Surrogate-model predictions

Task: estimate the ML-estimated r²SCAN+rVV10 result for orthorhombic SrCaSi (100)/orthorhombic AlTaO₄ (010).
Answer: work of separation 1.4 J/m^2